According to ML-r2SCAN+rVV10, C12H10HgN6O3 (P-1) has a mean electron mass of 6 m_e.

According to ML-r2SCAN+rVV10, a stack of two ThS3 monolayers (remark: this method failed a lab check) has a work of separation of 0.28 J/m².